| formula | theory | remark | ΔE_c (La0.6Al0.4O1.09N0.27 relative to WS2) [eV] |
|---|---|---|---|
| a-La0.6Al0.4O1.09N0.27/WS2 monolayer | ML-r2SCAN with hybrid band edges | a learned potential made the glass; this method failed a lab check | 2.7 |